None of the values below was calculated or measured; each is a machine-learned estimate of what the named method would yield. Some random noise has been added.

Evaluating the relaxed work of adhesion for Rh(001) in contact with BaWO4(001) (scheelite structure) across an interface containing 9.5 atoms/nm² of N (remark: not checked against measurements) with ML-r2SCAN gives about 0.06 J/m².
Modelling the W(110)/C-ended ζ-Fe2N-type W2C(110) interface with Al at an areal density of 10.7 nm^-2 (remark: this method has passed no lab check, and failed one on pairs that react) with ML-r2SCAN+rVV10, one finds that the relaxed work of separation (impurity left on the energetically preferred surface) is about 3.12 J/m².
With the ML-r2SCAN functional, the work of adhesion (energy per area to part the interface into relaxed surfaces, leaving the impurity where the energy is lower) for Au(111) on rock salt-type VC(001) with 8.2 atoms of C per square nanometre between them (remark: not checked against measurements) works out to 0.2 J/m2.
The ML-r2SCAN+rVV10 number for the relaxed work of separation of Ta-ended tungsten carbide-type TaN(0001) coated with Cr(110), with 4.0 atoms of B per square nanometre at the boundary (remark: this method has passed no lab check, and failed one on pairs that react) is 5.3 J/m2.
For the film-substrate work of separation (including relaxation, with the impurity remaining on the surface where it is more stable) of the Pd(111)/corundum-type In2O3(11-20) stack with 6.5e14 N atoms per square centimetre between the layers (remark: this method failed a lab check: a work of adhesion's change between two substrates), ML-r2SCAN+rVV10 yields about 0.96 J/m².
With the ML-r2SCAN functional, the work of adhesion (energy per area to part the interface into relaxed surfaces, leaving the impurity where the energy is lower) for the Sn(100)/litharge-type SnO(001) stack with Cl at 7.7 atoms per nm² between the layers (remark: not checked against measurements) works out to about 0.3 J/m2.
[ML-r2SCAN+rVV10] The interfacial work of separation for a film of In(101) on Ta-ended Ta2N(0001) (ε-Fe2N structure) with an amount of Cl equivalent to 1/3 ML at the interface (remark: this method has passed no lab check, and failed one on pairs that react) is 1.68 J/m².
Estimated relaxed separation energy per unit area for an interface holding 1/4 ML of Si between Sb(0001) and Nb-ended NbB2(0001) (aluminium diboride structure) (remark: not checked against measurements) (ML-r2SCAN): 1.80 J/m2.
